Formula, Space group, Method, Result
tetragonal Cd1 Co1 Mg30 O32, P4/mmm, ML-r2SCAN+U shifted to the HSE06 gap, "n (E ∥ c, λ = 589 nm) 1.7"
tetragonal Cr2 Ga1 Mn2 Ni2 P1, P-4m2, ML-r²SCAN, spin polarization of the current 47 %
rhombohedral C2 P2 S6, R-3, ML-r2SCAN+rVV10 and r2SCAN, hole polaron effective mass 1.7 m_e
monoclinic ordered Mg₀.₅Cd₀.₅S, C2/m, ML-r²SCAN, Debye temperature T_D 303 K